Crystal	Symmetry	System	Functional	Remark	Result
Zr3In on a ZnO (000-1) substrate	-	-	ML-r2SCAN with HSE06 band edges	this method failed a lab check	electron barrier height -0.1 eV
orthorhombic hafnium oxide HfO2	Pnma	interstitial H atom, under the most favorable growth conditions for the defect	ML-r2SCAN with HSE06 band edges	further charges may be stable	ΔHf (EF = E_VBM + Eg/2) 1.5 eV
IrSn on an AlGaAs2 (110) substrate	-	-	ML-r²SCAN	-	interfacial energy γ 0.8 J/m2
a-TaO1.52N0.65 on 4H-SiC	-	-	ML-r2SCAN with hybrid band edges	a learned potential made the glass; this method failed a lab check	conduction-edge offset (barrier for electrons) -0.3 eV
a-ZrO2–Al3Ca interface, with 2 interfacial O atoms per nm²	-	-	ML-r²SCAN	a learned potential made the glass; this method failed a lab check	gate electrode EWF 3.6 eV
Sr2Ni9Bi	P4/mmm	-	ML-r²SCAN	-	Drude plasma energy ħΩ_p 2.7 eV
cubic intermetallic BiSn3(111) surface	Pm-3m	-	ML-r²SCAN	-	electron work function 4.1 eV
amorphous indium zinc gallium oxide (In0.45Zn0.29Ga0.26O1.355)	-	-	ML-r2SCAN+rVV10	a learned potential made the glass	formation energy -1.8 eV atom⁻¹
triclinic ordered GeSe0.25S0.75	P-1	Au dopant on a Ge site	an ML model of the study of a defect (r2SCAN+rVV10, against HSE06's band edges)	further charges may be stable	defect formation energy E_f (EF at midgap, most favorable chemical potentials) 0.7 eV
monoclinic B1 Cl1 H4 Li2 O4	P21	at 300 kelvin	ML-r²SCAN	-	monoisotopic lattice thermal conductivity 3 W/m·K
cubic intermetallic Y3Au3Bi4	I-43d	Pb dopant on a Bi site	ML-r2SCAN+rVV10 with HSE06 band edges	further charges may be stable	trap level Et − Ev (1+/0) 0.1 eV
orthorhombic strontium calcium magnesium phosphide SrCaMgP2	Cmc21	-	ML-r2SCAN+rVV10	without LO-TO splitting	maximum zone-center phonon frequency (no LO-TO splitting) 349 cm-1
triclinic strontium thallium indium fluoride SrTl2InF8	P-1	-	ML-HSE	-	estimated VBM–CBM gap 1.2 eV
amorphous S53Hf36Si11 oxide	-	-	ML-r²SCAN	a learned potential made the glass	static dielectric constant 7.4
tetragonal intermetallic Mg8Zr	I4/mmm	-	ML-r2SCAN+rVV10	-	Drude plasma energy ħΩ_p 3.9 eV
ScAgAl	P-62m	-	ML-r²SCAN	-	estimated VBM–CBM gap 0.0 eV